ML estimates (not calculations):

Within ML-r2SCAN+rVV10 with HSE06 band edges, a Cl substitutional on Se in SiSe2 (Ibam) (remark: further charges may be stable) is found to have a transition level above valence band (+1/0) of 1.45 eV.
Within ML-hybrid DFT (HSE06), a Ge-on-Mg antisite defect in MgZnGe2S4 (I-4) (remark: further charges may be stable) is found to have a transition level above valence band (+1/0) of 0.74 eV.
A Se substitutional on Sb in KSb (P2_1/c) was studied in ML-DD-RSH-CAM (remark: further charges may be stable), where its transition level above valence band (+1/0) equals 0.74 eV.
Ni on Zn's site in CaZn3O4 (Cm) was studied in ML-r2SCAN with HSE06 band edges (remark: further charges may be stable), where its transition level above valence band (+1/0) equals 1.47 eV.
Within ML-hybrid DFT (HSE06), a F substitutional on O in SrO2 (Pnma) (remark: further charges may be stable) is found to have a transition level above valence band (+1/0) of 0.66 eV.
Within ML-r2SCAN with HSE06 band edges, Ho on Ag's site in Ag3AuSe2 (I4132) (remark: further charges may be stable; 4f levels left out) is found to have a transition level above valence band (+1/0) of 0.87 eV.
Mn on Al's site in AgAlO2 (Pna21) was studied in ML-hybrid DFT (HSE06) (remark: further charges may be stable), where its transition level above valence band (+1/0) equals 0.91 eV.
Within ML-DD-RSH-CAM, an O vacancy in YRhO3 (Pnma) (remark: further charges may be stable) is found to have a transition level above valence band (+1/0) of 0.86 eV.
Within ML-r2SCAN with HSE06 band edges, a Sm substitutional on Sr in Sr12Nb6SiO29 (I-4) (remark: further charges may be stable; 4f levels left out) is found to have a transition level above valence band (+1/0) of 4.15 eV.
A Ta substitutional on O in Y17NiZr6O36 (P1) was studied in ML-hybrid DFT (HSE06) (remark: further charges may be stable), where its transition level above valence band (+1/0) equals 0.72 eV.
Within ML-hybrid DFT (HSE06), a Zr substitutional on Y in wakefieldite (YVO4) (remark: further charges may be stable) is found to have a transition level above valence band (+1/0) of 3.67 eV.
An O vacancy in Ga12RuO20 (I23) was studied in ML-DD-RSH-CAM (remark: further charges may be stable), where its transition level above valence band (+1/0) equals 2.66 eV.
Within ML-hybrid DFT (HSE06), a La substitutional on Ba in BaZrO3 (R-3c) (remark: further charges may be stable) is found to have a transition level above valence band (+1/0) of 4.67 eV.
Within ML-r2SCAN with HSE06 band edges, interstitial Zr in ZrGe2S4O2 (Cmmm) (remark: further charges may be stable) is found to have a transition level above valence band (+1/0) of 2.00 eV.
Within ML-DD-RSH-CAM, an O vacancy in C4H10N8O6Sr (P-1) (remark: further charges may be stable) is found to have a transition level above valence band (+1/0) of 2.19 eV.
Within ML-hybrid DFT (HSE06), an Ag substitutional on Zn in ZnS (F-43m) (remark: further charges may be stable) is found to have a transition level above valence band (+1/0) of 0.05 eV.
Interstitial H in Sr2MgMoO6 (I4/m) was studied in ML-r2SCAN with HSE06 band edges (remark: further charges may be stable), where its transition level above valence band (+1/0) equals 3.06 eV.
A Te substitutional on P in GaAl26P27 (F-43m) was studied in ML-hybrid DFT (HSE06) (remark: further charges may be stable), where its transition level above valence band (+1/0) equals 2.31 eV.
Within ML-r2SCAN with HSE06 band edges, Si on Ga's site in KGaH4 (P42/nmc) (remark: further charges may be stable) is found to have a transition level above valence band (+1/0) of 4.54 eV.
A Br substitutional on Se in Hf2N2Se (Immm) was studied in ML-hybrid DFT (HSE06) (remark: further charges may be stable), where its transition level above valence band (+1/0) equals 2.62 eV.
Within ML-hybrid DFT (HSE06), an interstitial H atom in La36W5SeO72 (P-1) (remark: further charges may be stable) is found to have a transition level above valence band (+1/0) of 2.97 eV.
An Al substitutional on Zn in ZnZrNb2O8 (P2) was studied in ML-hybrid DFT (HSE06) (remark: further charges may be stable), where its transition level above valence band (+1/0) equals 4.17 eV.
A F vacancy in SmOF (R-3m) was studied in ML-r2SCAN with HSE06 band edges (remark: further charges may be stable; 4f levels left out), where its transition level above valence band (+1/0) equals 4.86 eV.
La on Sr's site in Sr2NiRhO6 (P-1) was studied in ML-r2SCAN with HSE06 band edges (remark: further charges may be stable), where its transition level above valence band (+1/0) equals 1.38 eV.
Within ML-r2SCAN+rVV10 with HSE06 band edges, a N substitutional on O in VO(AsO4) (P4/n) (remark: further charges may be stable) is found to have a transition level above valence band (+1/0) of 1.30 eV.
Within ML-hybrid DFT (HSE06), a Ni substitutional on Ga in Ga4C2SeO (I-4) (remark: further charges may be stable) is found to have a transition level above valence band (+1/0) of 0.12 eV.
A Br substitutional on Te in Li2Ag4Te3 (P2_1/c) was studied in ML-r2SCAN with HSE06 band edges (remark: further charges may be stable), where its transition level above valence band (+1/0) equals 0.94 eV.
Within ML-DD-RSH-CAM, a vanadium vacancy in Cs2Rb2V2O7 (C2/m) (remark: further charges may be stable) is found to have a transition level above valence band (+1/0) of 3.89 eV.
Within ML-DD-RSH-CAM, a Ge vacancy in BaSi2-type BaGe2 (remark: further charges may be stable) is found to have a transition level above valence band (+1/0) of 0.36 eV.
Within ML-r2SCAN with HSE06 band edges, Al on Zn's site in Zn2GeO4 (Pnma) (remark: further charges may be stable) is found to have a transition level above valence band (+1/0) of 3.91 eV.
Within ML-r2SCAN with HSE06 band edges, a La substitutional on Sr in SrF2 (P4_2/mnm) (remark: further charges may be stable) is found to have a transition level above valence band (+1/0) of 7.91 eV.
Within ML-r2SCAN with HSE06 band edges, interstitial N in ZnSiTe6As3N2 (P-3m1) (remark: further charges may be stable) is found to have a transition level above valence band (+1/0) of 0.17 eV.